Approximate values: calculated results with some random noise added.

If approximate r²SCAN+rVV10 with HSE06 band edges is used for the rhombohedral Ge$_4$As$_2$Te$_7$(0001)/orthorhombic BaPdS$_2$(110) interface, the resulting valence offset (film less substrate) is about 0.97 eV.
In approximate r²SCAN+rVV10 with HSE06 band edges, the valence offset (film less substrate) associated with the orthorhombic InS(101)/cubic CsF(110) interface is about 3.61 eV.
The approximate r²SCAN+rVV10 with HSE06 band edges result for the valence offset (film less substrate) of the cubic GaSb(110)/monoclinic AlNbO$_4$(110) interface is about 4.23 eV.
Q: What is the approximate r²SCAN+rVV10 with HSE06 band edges valence offset (film less substrate) for the cubic AlP(110)/SiO$_2$(100) (P4$_1$2$_1$2) interface? A: about 3.7 eV.
Entry for the cubic CsCl(110)/trigonal Ge$_3$N$_4$(10$\bar{1}$0) interface: approximate r²SCAN+rVV10 with HSE06 band edges valence offset (film less substrate) = -1.7 eV.
For a system consisting of the tetragonal AlInAs$_2$(001) [zincblende (100)]/rhombohedral LaCuO$_2$(01$\bar{1}$2) interface, the approximate r²SCAN+rVV10 with HSE06 band edges valence offset (film less substrate) is about 1.7 eV.
In the case of the orthorhombic Zn$_2$SnO$_4$(010) [spinel (110)]/cubic Li$_2$Se(110) interface, the valence offset (film less substrate) from approximate r²SCAN+rVV10 with HSE06 band edges is about -0.8 eV.
The entry for the cubic BP(110)/tetragonal BaSrTi$_2$O$_6$(100) [perovskite (110)] interface records the approximate r²SCAN+rVV10 with HSE06 band edges valence offset (film less substrate) as about 2.98 eV.
Here the valence offset (film less substrate) for the cubic MgRh$_2$O$_4$(110)/cubic BeSe(110) interface is given by approximate r²SCAN+rVV10 with HSE06 band edges as about 0.14 eV.
Approximate r²SCAN+rVV10 with HSE06 band edges predicts the valence offset (film less substrate) for the hexagonal AlN(11$\bar{2}$0)/orthorhombic Bi$_2$MoO$_6$(120) interface to be 1.1 eV.
The predicted valence offset (film less substrate) for the cubic Si(110)/cubic Sc$_2$O$_3$(110) interface, using approximate r²SCAN+rVV10 with HSE06 band edges, is 4.3 eV.
Method: approximate r²SCAN+rVV10 with HSE06 band edges; property: valence offset (film less substrate); structure: P-3m1 SrMg2N2(0001) on P42/nmc ZrO2(101); value: 1.44 eV.
The short answer is that the approximate r²SCAN+rVV10 with HSE06 band edges valence offset (film less substrate) for the cubic AlP(100)/tetragonal AlInAs$_2$(001) [zincblende (100)] interface is about -0.8 eV.
Next is the orthorhombic LaBO$_3$(100)/monoclinic AsS$_2$(100) interface, where approximate r²SCAN+rVV10 with HSE06 band edges puts the valence offset (film less substrate) at about -2.2 eV.
Applied to the cubic CaTe(100)/cubic ZnTe(110) interface, approximate r²SCAN+rVV10 with HSE06 band edges gives the valence offset (film less substrate) as about -0.40 eV.
For the cubic Mg$_2$Si(111)/tetragonal AgGaS$_2$(110) interface, the valence offset (film less substrate) expected from approximate r²SCAN+rVV10 with HSE06 band edges is 1.31 eV.
